# Properties predicted by machine learning for materials that may not exist

formula  theory  remark  result
GaF3(11-20) on a BaZnOS(110) substrate  ML-r2SCAN+rVV10 with HSE06 band edges  -  band offset VBM(GaF3) − VBM(BaZnOS) -5.35 eV
Ba2PbO4(001) on a TbAsO4(100) substrate  ML-r2SCAN+rVV10 with HSE06 band edges  4f levels left out  band offset VBM(Ba2PbO4) − VBM(TbAsO4) 1.33 eV
AlTaO4(010) on a Ge2As2Te5(0001) substrate  ML-r2SCAN+rVV10 with HSE06 band edges  -  band offset VBM(AlTaO4) − VBM(Ge2As2Te5) -2.54 eV
BaHCl(001) on a Hg2GeSe4(001) substrate  ML-r2SCAN+rVV10 with HSE06 band edges  -  band offset VBM(BaHCl) − VBM(Hg2GeSe4) -0.62 eV